{"compound": "InAs/InAlAs (In fraction 0.3125) heterojunction, strained to In0.25Ga0.75As (001)", "method": "ML-HSE06 with spin–orbit coupling", "remark": "this method failed a lab check", "hole barrier from the first layer into the second [eV]": 0.6}